Estimates, from a fitted model

Columns: ML-estimated elastic modulus E [gigapascals]; ML-estimated coefficient of linear thermal expansion [ppm/°C]
NdCr4Cu2Pd12 = 160 12.7
V<sub>0.1</sub>Ta<sub>0.9</sub>C<sub>0.94</sub> = 511 7.2
Ca<sub>3</sub>Cu(SN)<sub>3</sub> = 79 16.3
monoclinic As<sub>2</sub>Ca<sub>3</sub>O<sub>8</sub> (P2<sub>1</sub>/c) = 105 12.4
V2Te5 (P41212) = 45.1 17.1
Li<sub>9</sub>N<sub>3.2</sub>S<sub>0.8</sub> = 102 22.2
B2CIr2Sm = 207 6.6
Dy<sub>3</sub>SbO<sub>7</sub> = 220 8.5
HfSb<sub>2</sub>PdSe<sub>6</sub> = 41.8 13.3
Ti<sub>0.62</sub>Nb<sub>0.38</sub>C = 499 7.7
Ge12As = 104 8.7
AlGa<sub>8</sub>H<sub>4</sub>C<sub>4</sub> = 116 12.0
CsCl-type BeFe = 252 11.3
LaSi<sub>0.86</sub>Ga<sub>1.14</sub> = 132 13.2
Sn3V2Al18 = 120 15.6
Cs<sub>2</sub>Ga<sub>2</sub>Bi<sub>2</sub>O<sub>7</sub> = 49.3 15.4
Br<sub>11</sub>Cr<sub>3</sub>Rb<sub>2</sub> = 18.3 28.3
tetragonal Zr<sub>2.84</sub>Ni<sub>2</sub>Sn<sub>0.16</sub> (P4<sub>2</sub>/mnm) = 134 11.1
Ti0.5V0.5C = 481 8.1
Sc<sub>20</sub>Al<sub>6</sub>Zn<sub>3</sub> = 103 12.6
KGaSeCl2O4 = 27.4 27.2
Nb<sub>2</sub>PdC = 203 7.3
Sc<sub>2</sub>TaNbO<sub>8</sub> = 209 5.2
Sc<sub>0.65</sub>Fe<sub>0.35</sub> = 64 12.1
Rh<sub>4</sub>Sb<sub>10.47</sub>Ge<sub>1.53</sub> = 144 10.3
TiGa = 192 11.4
MoK<sub>8</sub> = 3.74 55.3
ZnP = 123 10.7
BaZrSe3 = 67 14.3
V<sub>0.9</sub>Al<sub>0.1</sub> = 152 9.2
Er<sub>2</sub>Gd<sub>2</sub>Lu<sub>2</sub>Si<sub>6</sub>O<sub>21</sub> = 168 3.5
MnFe4Sb12 = 130 13.8